| crystal | symmetry | case | theory | remark | result |
|---|---|---|---|---|---|
| (100)-oriented Be6Ge3Te4S8 surface | Pnma, No. 62 | - | ML-r²SCAN+rVV10 | - | surface formation energy 0.5 J/m2 |
| Bi2O2S(011) [Pnnm] covered by LaCuO2(01-12) [R-3m] | - | - | ML-r²SCAN+rVV10 | this method failed a lab check | work of separation per unit area 0.7 J/m2 |
| W5Si3-structured W5Si3(101)–Pb(111) interface | - | - | ML-r²SCAN+rVV10 | this method failed a lab check | interface separation energy 1.8 J/m2 |
| TaPd2 on top of AlGaAs2(110) | - | - | ML-r²SCAN with HSE06 band edges | this method failed a lab check | Schottky barrier Φn 0.9 eV |
| Cu2AsS3 | Cmc21 | neutral As vacancy, As-rich | ML-r²SCAN | - | energy of formation 1.6 eV |
| Mg3Cu2Al | Fd-3m | (111) surface | ML-RPBE | - | OH adsorption energy (RPBE) -1.6 eV |
| Sc6Al2O | Fm-3m | (311) surface | ML-r²SCAN+rVV10 | - | workfunction 3.4 eV |
| Al(111) [Fm-3m]/CeO2(111) [Fm-3m] interface | - | - | ML-r²SCAN+rVV10 with HSE06 band edges | this method failed a lab check | Schottky barrier Φn 0.8 eV |
| AgVPS | R3m, No. 160 | vanadium vacancy | ML-HSE06 | further charges may be stable | (−1/0) charge transition level above the VBM 0.5 eV |
| amorphous strontium lanthanum hafnium aluminum oxide (La/(Sr+La+Hf+Al) = 0.28, Hf/(Sr+La+Hf+Al) = 0.22, Al/(Sr+La+Hf+Al) = 0.17) | - | - | ML-r²SCAN+rVV10 | a learned potential made the glass | ΔE_form -3.5 eV per atom |
| TaPO4 | I4_1md, No. 109 | - | ML-r²SCAN+U+rVV10 | - | bulk modulus B 131 GPa |
| ML Bi2Se3 on a Sb(01-12) electrode | - | - | ML-r²SCAN+rVV10 | - | unrelaxed interfacial cleavage energy 0.3 J/m2 |
| amorphous Sn57Zn38Zr5 oxide | - | - | ML-r²SCAN+rVV10 | a learned potential made the glass | ΔE_form -1.8 eV per atom |
| Ba4V2I9Br3 | P-1, No. 2 | - | ML-r²SCAN+rVV10 | - | hole eff. mass 17 m₀ |
| Pt2Te7O17Br2 | P2/c, No. 13 | - | ML-r²SCAN | - | hole eff. mass 3.2 m₀ |
| TiO(SeO4) | P4/n, No. 85 | (001) slab | ML-r²SCAN+U | - | ionization potential (IP) 9.4 eV |
| InScF6 | R-3, No. 148 | - | ML-r²SCAN+rVV10 | - | bulk modulus B 22 GPa |
| BiScO3–PbZrO3 heterointerface (substrate: SrSn0.75Ti0.25O3(001)) | - | - | an ML model of a dielectric-dependent hybrid with spin–orbit coupling | this method failed a lab check | conduction band discontinuity ΔEc (positive if higher in PbZrO3) 0.0 eV |
| LuSi on diamond(001) | - | - | ML-r²SCAN | - | interfacial energy 3.8 J/m2 |
| Ba4SmInSe2S7 | P-4m2 | - | ML-r²SCAN+rVV10 | without LO-TO splitting | highest-frequency Γ mode without LO–TO splitting 378 cm-1 |
| La2SeH4 | R-3m, No. 166 | - | ML-r²SCAN | - | high-frequency dielectric constant ε∞ 6.5 |
| RuW2Se4 | P-1 | - | ML-r²SCAN | - | hole eff. mass 1.0 m₀ |
| amorphous Ti-B-Sc (15 at.% B and 12 at.% Sc, balance Ti) | - | - | ML-r²SCAN | a learned potential made the glass | mass density 4.2 g/cm³ |
| Ca5Ge3O11 | P-1, No. 2 | C on the Ge site, under the most favorable growth conditions for the defect | ML-r²SCAN with HSE06 band edges | further charges may be stable | defect formation energy E^f for a mid-gap Fermi level 1.0 eV |